| Crystal | Symmetry | Method | Interband ε2 (1.5 eV) |
|---|---|---|---|
| CuRu₂Mg₃ | P4/mmm | ML-r2SCAN meta-GGA | 20.2 |